Output of a DFT surrogate for materials that may not exist:

RbSr2LiBi2Br12 [R3m] | ML-r2SCAN+rVV10 | formation energy: -1.6 eV per atom
CsCu3S2 [Cm] | ML-r²SCAN (remark: without LO-TO splitting) | highest zone-center phonon frequency: 348 cm⁻¹
Cu2(PO4)(OH) [Cm] | ML-r2SCANh | electronic permittivity: 3.3
melt-quenched amorphous 62.4SiO2–31.7SrO–5.8La2O3 (mol%) | ML-r2SCAN+rVV10 (remark: a learned potential made the glass) | density: 3.6 g/cm³
SrCu3Ti4O12 [C2/m] | ML-HSE | predicted band gap: 3.1 eV
amorphous SiO2/HfO2 gate stack with 75% Ti–25% Sc oxide dipole layer | ML-r²SCAN (remark: a learned potential made the glass; this method failed a lab check; the HfO2 is largely crystalline) | threshold shift: -0.07 V
PbTi0.25Ge0.75O3/NaSbO3 on La0.5Bi0.5AlO3(001) | an ML model of a dielectric-dependent hybrid+SOC (remark: this method failed a lab check) | hole barrier from the first layer into the second: 2.0 eV
Cu(NO3)2 [P-1] | ML-HSE | electronic permittivity: 2.8
GaSiS3 [P-31m] | ML-r2SCAN+rVV10 | hole mass: 1.1 m_e
Rb5Tb4Si4O16F [I-4] | ML-r²SCAN | shear modulus: 55 GPa
GeSeS3 [P1] | ML-r²SCAN | bulk modulus: 10 GPa
La2CrNi3As4 [P-4m2] | ML-r²SCAN | plasma frequency: 2.7 eV
CsAg2Mo2F12 [P-1] | ML-HSE | electronic permittivity: 2.5
AgSb4 [P2_1/c], (010) face | ML-r2SCAN+rVV10 | surface energy: 0.5 J/m²
P6/mmm LaGa2(10-12) on Pm-3m BaSnO3(100) | ML-r2SCAN+rVV10 (remark: this method failed a lab check) | work of separation: 2.9 J/m²
amorphous SiO2/HfO2 with an oxide layer of 75% Eu and 25% Na | ML-r²SCAN (remark: a learned potential made the glass; this method failed a lab check; the HfO2 is largely crystalline) | threshold shift: -0.79 V